Throughout this document, values are a machine-learned model's estimates of what the named functional would produce, not calculations or measurements. Some random noise has been added.

Note that the ML-predicted r2SCAN segregation energy (final minus initial energy as the dopant leaves the semiconductor interior for the best interface site) for Mg occupying one Ge site at an interface site in the Ir2Si/Ge(110) stack (remark: an idealized interface) is about -2.0 eV.
In the ML-predicted r2SCAN description of interstitial Fe at the boundary between Ge(001) and a film of MoSi2 (remark: an idealized interface), the interfacial segregation energy (energy at the preferred interface site, taking the semiconductor interior as zero) is -2.9 eV.
ML-predicted r2SCAN predicts the solute segregation energy (energy with the dopant at its preferred interface site less that with it in the semiconductor) for P on the Si sublattice at the junction of YZn and Si(001) (remark: an idealized interface) to be -1.36 eV.
If ML-predicted r2SCAN is used for a single W interstitial at the junction of Hf3Ge2 and Si(001) (remark: an idealized interface), the resulting bulk-to-interface transfer energy (dopant energy at the best interface site minus that in the semiconductor) is -3.5 eV.
The ML-predicted r2SCAN functional places the bulk-to-interface segregation energy for interstitial C at the interface that Si(001) forms with Cd (remark: an idealized interface) at -1.3 eV.
Next is substitutional S at the interface that Si(111) forms with W (remark: an idealized interface), where ML-predicted r2SCAN puts the solute segregation energy (energy with the dopant at its preferred interface site less that with it in the semiconductor) at -2.04 eV.
The dopant segregation energy obtained with ML-predicted r2SCAN for C on a host lattice site at the interface of Pd3P on SiGe(001) (remark: an idealized interface) is -0.52 eV.
Entry for the Ni interstitial where MoN meets Si(110) (remark: an idealized interface): ML-predicted r2SCAN interfacial dopant segregation energy = -0.6 eV.
The entry for an interface between HfN and Si(001) containing a single Fe interstitial (remark: an idealized interface) records the ML-predicted r2SCAN interface segregation energy as -2.3 eV.
The value we adopt for the ML-predicted r2SCAN dopant segregation energy (best interface site relative to the semiconductor interior, negative if the interface is preferred) of a single B interstitial at the interface of YGa6 (relaxed from COD 1523759) on Si(001) (remark: an idealized interface) is -3.75 eV.
